Estimates for ideal, clean interfaces

Within surrogate r2SCAN+rVV10, R-3 Mo3Te4(01-12) on I4/mmm Th2N2Te(101) (remark: this method failed a lab check: work of separation) is found to have a work of separation of 0.61 J/m^2. Within surrogate r2SCAN+rVV10, Fm-3m DyH2(111) on P3221 CaIr2P2(0001) (remark: this method failed a lab check: work of separation) is found to have a work of separation of 2.03 J/m^2. P63/mmc Ti(0001) on Cmcm YGe(010) was studied in surrogate r2SCAN+rVV10, where its work of separation equals 3.19 J/m^2. Within surrogate r2SCAN+rVV10, cubic Ir3Ge7(100) on top of hexagonal VB2(10-12) is found to have a work of separation of 3.6 J/m^2. Within surrogate r2SCAN+rVV10, cubic LaS(100) on top of cubic Rb2Se(111) (remark: this method failed a lab check: work of separation) is found to have a work of separation of 0.26 J/m^2. Within surrogate r2SCAN+rVV10, C15 NdPt2(100) on top of hexagonal NbB2(11-20) is found to have a work of separation of 3.5 J/m^2. Within surrogate r2SCAN+rVV10, I-42d CuAlSe2(101) on P42/mnm MnO2(110) is found to have a work of separation of 1.46 J/m^2. Within surrogate r2SCAN+rVV10, cubic InAs(110) on top of tetragonal CuInSe2(101) is found to have a work of separation of 0.65 J/m^2. I41/amd Sn(110) on Cmcm Zr3AlN(001) was studied in surrogate r2SCAN+rVV10, where its work of separation equals 2.24 J/m^2. Within surrogate r2SCAN+rVV10, I4/mcm Hf2Si(001) on Pm-3n V3Ge(100) is found to have a work of separation of 4.43 J/m^2. trigonal Sb2Te(0001) on top of cubic Ir(100) was studied in surrogate r2SCAN+rVV10, where its work of separation equals 2.45 J/m^2. Within surrogate r2SCAN+rVV10, Zn(0001) on Ti2N(101) (anti-rutile type) (remark: this method has passed no lab check, and failed one on pairs that react) is found to have a work of separation of 2.53 J/m^2.